{"compound": "Ca₂Te₃O₈", "space_group": "#2", "system": "(001) face, from the bulk band edges", "method": "ML-HSE06", "ionization energy [eV]": 6.24}
{"compound": "SrAs₃F₉", "space_group": "#20", "system": "(011) face, from the bulk band edges", "method": "ML-HSE06", "ionization energy [eV]": 7.62}
{"compound": "FeGeSbO₆", "space_group": "#163", "system": "(10-10) face, from the bulk band edges", "method": "ML-r2SCAN+U", "ionization energy [eV]": 7.72}
{"compound": "FeMgF₄", "space_group": "#65", "system": "(151) face, from the bulk band edges", "method": "ML-r2SCAN+U", "ionization energy [eV]": 5.87}
{"compound": "SmKS₂", "space_group": "#166", "system": "(10-11) face, from the bulk band edges", "method": "ML-r2SCAN+rVV10", "remark": "4f levels left out", "ionization energy [eV]": 4.83}
{"compound": "C2H2O4Pb", "space_group": "P212121", "system": "(110) surface, from the bulk band edges", "method": "ML-r2SCAN+rVV10", "ionization energy [eV]": 6.51}
{"compound": "NaAcOsO6", "space_group": "P4/n", "system": "(100) surface, from the bulk band edges", "method": "ML-HSE06", "ionization energy [eV]": 7.41}
{"compound": "La₂O₄", "space_group": "#2", "system": "(001) face, from the bulk band edges", "method": "ML-HSE06", "ionization energy [eV]": 6.00}
{"compound": "MgLiF₃", "space_group": "#62", "system": "(001) face, from the bulk band edges", "method": "ML-r²SCAN", "ionization energy [eV]": 9.25}
{"compound": "H24C23N8O7", "space_group": "P-4m2", "system": "(001) surface, from the bulk band edges", "method": "ML-HSE06", "ionization energy [eV]": 5.72}
{"compound": "RbPON4H", "space_group": "P-1", "system": "(010) surface, from the bulk band edges", "method": "ML-HSE06", "ionization energy [eV]": 5.71}
{"compound": "Ag₂CrO₆P", "space_group": "#12", "system": "(201) face, from the bulk band edges", "method": "ML-r²SCAN", "ionization energy [eV]": 6.46}
{"compound": "CaSiN₂", "space_group": "#33", "system": "(011) face, from the bulk band edges", "method": "ML-HSE06", "ionization energy [eV]": 4.11}
{"compound": "Ga2SbAs3", "space_group": "Cmc21", "system": "(110) surface, from the bulk band edges", "method": "ML-r²SCAN", "ionization energy [eV]": 4.79}
{"compound": "Be₂SrAs₂", "space_group": "#164", "system": "(0001) face, from the bulk band edges", "method": "ML-r²SCAN", "ionization energy [eV]": 4.64}
{"compound": "C₁₇H₁₆N₂O₄S", "space_group": "#2", "system": "(101) face, from the bulk band edges", "method": "ML-r²SCAN", "ionization energy [eV]": 5.64}
{"compound": "CaCuF4", "space_group": "I4/mcm", "system": "(102) surface, from the bulk band edges", "method": "ML-HSE06", "ionization energy [eV]": 8.96}
{"compound": "AlBi₃O₆", "space_group": "#148", "system": "(21-34) face, from the bulk band edges", "method": "ML-r²SCAN", "ionization energy [eV]": 4.88}
{"compound": "CdBrCl₂", "space_group": "#2", "system": "(100) face, from the bulk band edges", "method": "ML-HSE06", "ionization energy [eV]": 7.76}
{"compound": "NiHfF6", "space_group": "R-3", "system": "(10-11) surface, from the bulk band edges", "method": "ML-HSE06", "ionization energy [eV]": 10.37}
{"compound": "CdP₂", "space_group": "#96", "system": "(101) face, from the bulk band edges", "method": "ML-HSE06", "ionization energy [eV]": 5.43}
{"compound": "Al₃CuP₂Se₂", "space_group": "#115", "system": "(114) face, from the bulk band edges", "method": "ML-HSE06", "ionization energy [eV]": 5.71}
{"compound": "K₄P₂S₆·4H₂O", "space_group": "#14", "system": "(10-2) face, from the bulk band edges", "method": "ML-HSE06", "ionization energy [eV]": 5.12}
{"compound": "RbSe2", "space_group": "C2/m", "system": "(001) surface, from the bulk band edges", "method": "ML-HSE06", "ionization energy [eV]": 4.13}